Ti3Co2Ni [P21/m] / ML-r2SCAN meta-GGA / formation energy: -0.31 eV per atom
Be2Ga3BO8 [R3, rhombohedral] / ML-r2SCAN meta-GGA / formation energy: -2.37 eV per atom
Zr-Zn-Co-Ru compound Zr3Zn2CoRu4 [R3m, rhombohedral] / ML-r2SCAN meta-GGA / formation energy: -0.37 eV per atom
Sc3Sn [Pm-3m] / ML-r2SCAN meta-GGA / formation energy: -0.48 eV per atom
Pd-Al compound Pd5Al2 [Pnma, orthorhombic] / ML-r2SCAN meta-GGA / formation energy: -0.73 eV per atom
tantalum titanium vanadium nitride TaTi2V2N5 [Ima2, orthorhombic] / ML-r2SCAN meta-GGA / formation energy: -1.54 eV per atom
sodium uranium fluoride NaUF4 [P3, trigonal] / ML-r2SCAN+U / formation energy: -3.75 eV per atom
Ca3Co2Ni7Ge8 [Cmcm] / ML-r2SCAN meta-GGA / formation energy: -0.42 eV per atom
Sr-Mn-Rh compound Sr2Mn3Rh2 [Cmm2, orthorhombic] / ML-r2SCAN meta-GGA / formation energy: -0.21 eV per atom
La-Au-In-Al compound La4Au2InAl [R-3m, rhombohedral] / ML-r2SCAN meta-GGA / formation energy: -0.64 eV per atom
strontium cadmium zinc telluride SrCd17Zn18Te36 [I-42m, tetragonal] / ML-HSEsol / formation energy: -0.58 eV per atom
cadmium tin antimonide CdSnSb2 [I-42d, tetragonal] / ML-HSE06+D3 / formation energy: -0.03 eV per atom
sodium zirconium niobium nitride Na3Zr7Nb3N11 [Fmm2, orthorhombic] / ML-r2SCAN meta-GGA / formation energy: -1.51 eV per atom
Ga-Pd-Ag compound GaPd2Ag3 [I-4c2, tetragonal] / ML-r2SCAN+rVV10 / formation energy: -0.19 eV per atom
Nd4NiSi3O13 [P6_3, hexagonal] / ML-r2SCAN meta-GGA / formation energy: -3.28 eV per atom
Na-Tl-Bi compound Na2Tl3Bi [C2/m, monoclinic] / ML-r2SCAN+rVV10 / formation energy: -0.18 eV per atom
Al3In2As3S8 [P2/m, monoclinic] / ML-r2SCAN+rVV10 / formation energy: -0.81 eV per atom
Pt-Au-Pb compound Pt2AuPb4 [R-3m, rhombohedral] / ML-r2SCAN meta-GGA / formation energy: -0.24 eV per atom
AgSnSb11Te4S12 [Pm] / ML-r2SCAN+rVV10 / formation energy: -0.23 eV per atom
indium selenide In3Se [Imm2, orthorhombic] / ML-r2SCAN meta-GGA / formation energy: -0.26 eV per atom
NdBCSe [Cmce, orthorhombic] / ML-r2SCAN+rVV10 / formation energy: -1.06 eV per atom
Mg-Bi-Ir-Rh compound Mg40Bi5Ir6Rh4 [C2, monoclinic] / ML-r2SCAN meta-GGA / formation energy: -0.33 eV per atom
La16Si23CO72 [Cm, monoclinic] / ML-r2SCAN meta-GGA / formation energy: -3.29 eV per atom
lithium gallium titanium oxide LiGaTi2O6 [P1, triclinic] / ML-r2SCAN meta-GGA / formation energy: -2.86 eV per atom